Estimated by a model fitted to DFT

Substitutional Na on the Al sublattice beside Ge on the Al site in α-Al2O3 was studied in ML-HSE06, where its binding energy (Fermi level at mid-gap) equals 1.17 eV.
Substitutional Ge on the Y sublattice paired with Sn replacing an Y atom in bixbyite Y2O3 was studied in ML-estimated HSE06, where its neutral complex dissociation energy equals 2.02 eV.